These calculated values have been blurred a little, so none is exact

Compound	Symmetry	Case	Functional	Remark	Result
4H-SiC	P63mc	Sc on Si's site next to Ti on Si's site	approximate DFT-HSE06	-	pair binding energy (Sc(Si)⁻ + Ti(Si)⁰ ⇌ (Sc(Si)-Ti(Si))⁻, positive means attraction) -0.16 eV
sapphire (aluminum oxide)	-	Cl(O)–Y(Al) pair	approximate DFT-HSE06	-	pair binding energy (Cl(O)⁺ + Y(Al)⁰ ⇌ (Cl(O)-Y(Al))⁺, positive means attraction) 0.23 eV
diamond cubic Si	Fd-3m	Al on Si's site next to Au on Si's site	approximate DFT-HSE06	-	pair binding energy (neutral pair from neutral constituents, positive means attraction) 1.07 eV
HfO2	Pca21	Mg on Hf's site next to Zr on Hf's site	approximate DFT-HSE06	the host may rearrange around Mg_Hf(0)	pair binding energy (neutral pair from neutral constituents, positive means attraction) 0.13 eV